In place of calculations or measurements, all entries below give a machine-learned model's estimate of what the named method would yield. Some random noise has been added.

Going by ML-estimated HSE06, the binding energy (energy released when two neutral defects form a neutral pair) for the 1NN complex of P at a site normally held by B with a single Sc interstitial in BAs should be 0.8 eV.
If ML-estimated r2SCAN is used for NiSi2 on Ge(001) with interstitial Au at the interface (remark: an idealized interface), the resulting segregation energy (best interface site versus semiconductor bulk, negative values favour pile-up) is -2.36 eV.
Turning to the N2Be2V cluster in silicon, the ML-estimated HSE06 total association energy (energy released when the vacancy and all dopants come together, all species neutral) amounts to 7.6 eV.
Estimated segregation energy (final minus initial energy as the dopant leaves the semiconductor interior for the best interface site) for a single Al atom replacing Si at the boundary between SiGe(001) and a film of WSi2 (MoSi2 type) (remark: an idealized interface) (ML-estimated r2SCAN): -0.81 eV.
Note that the ML-estimated r2SCAN segregation energy (final minus initial energy as the dopant leaves the semiconductor interior for the best interface site) for one Li atom in an interstitial position at an interface site in the Re/Si(111) stack (remark: an idealized interface) is 0.08 eV.
In the case of a complex of La occupying one Cd site and the Mn_i defect at nearest-neighbour separation in CdTe, the neutral-pair binding energy from ML-estimated HSE06 is 1.1 eV.
